Calculated results with some random noise added

Q: What does approximate HSE06 give for the C_O-H_i complex in β-Ga2O3 [C2/m]?
A: The binding energy (positive if they attract) (between neutral defects) is 1.05 eV.

Task: estimate the approximate HSE06 result for the 1NN complex of the Al-on-B substitution with one C atom in place of a host N atom in hexagonal BN.
Answer: binding energy in the neutral charge state -0.38 eV

Task: estimate the approximate HSE06 result for Si on N's site next to Ti on Si's site in β-Si3N4.
Answer: neutral complex dissociation energy 1.36 eV

Task: estimate the approximate HSE06 result for a single S atom replacing O immediately neighbouring the O_i defect in monoclinic HfO2 [P21/c].
Answer: binding energy (Fermi level at the conduction band's bottom) 0.72 eV